# Output of a DFT surrogate for real and hypothetical materials (not calculations)

With ML-DFT (r2SCAN), we obtain for aluminum arsenide (110) contacted by cadmium an interfacial energy per unit area (γ_int) of 0.73 J m⁻².
Calculations on cadmium telluride (001) contacted by dicobalt silicide with ML-DFT (r2SCAN) yield an interfacial energy per unit area (γ_int) of 1.54 J m⁻².
With ML-DFT (r2SCAN), we obtain for Ga2AsP(001) contacted by AuCu3 an interfacial energy per unit area (γ_int) of 0.95 J m⁻².
With ML-DFT (r2SCAN), we obtain for gallium antimonide (001) contacted by C49-TiSi2 an interfacial energy per unit area (γ_int) of 1.06 J m⁻².
With ML-DFT (r2SCAN), we obtain for diamond(001) contacted by YAu an interfacial energy per unit area (γ_int) of 3.22 J m⁻².
Calculations on indium phosphide (001) contacted by tin triphosphide with ML-DFT (r2SCAN) yield an interfacial energy per unit area (γ_int) of 0.62 J m⁻².
Calculations on aluminum arsenide (001) contacted by PdIn with ML-DFT (r2SCAN) yield an interfacial energy per unit area (γ_int) of 0.86 J m⁻².
Calculations on VH2 on GaN(0001) with ML-DFT (r2SCAN) yield an interfacial energy per unit area (γ_int) of 0.73 J m⁻².
With ML-DFT (r2SCAN), we obtain for diamond(001) contacted by IrGe an interfacial energy per unit area (γ_int) of 3.95 J m⁻².
Calculations on InAlAs2(001) contacted by NbCr2 with ML-DFT (r2SCAN) yield an interfacial energy per unit area (γ_int) of 0.67 J m⁻².
Calculations on zinc oxide (10-10) contacted by Zr5Si3 with ML-DFT (r2SCAN) yield an interfacial energy per unit area (γ_int) of -1.41 J m⁻².
Calculations on In2AsP(001) contacted by Au2Ga with ML-DFT (r2SCAN) yield an interfacial energy per unit area (γ_int) of 0.38 J m⁻².